hexagonal Sc<sub>3</sub>B<sub>4</sub>Se (space group P-6m2, no. 187) / ML-r²SCAN / incompressibility: 159 GPa
AlAs<sub>1−x</sub>Sb<sub>x</sub> (x = 0.0625)/In<sub>0.0625</sub>Al<sub>0.3125</sub>Ga<sub>0.625</sub>As heterostructure on In<sub>0.1875</sub>Ga<sub>0.8125</sub>As(110) / ML-HSE06 + spin-orbit coupling (remark: this method failed a lab check) / VBO (AlAs<sub>0.9375</sub>Sb<sub>0.0625</sub> − In<sub>0.0625</sub>Al<sub>0.3125</sub>Ga<sub>0.625</sub>As): -0.3 eV
cubic Pd<sub>2</sub>TmAs (space group Fm-3m, no. 225), (110) slab / ML-r²SCAN / E<sub>vac</sub> − E<sub>F</sub>: 3.8 eV
Yb3Al3Nb2 (space group Cmcm) / ML-r²SCAN / Drude plasma frequency: 1.9 eV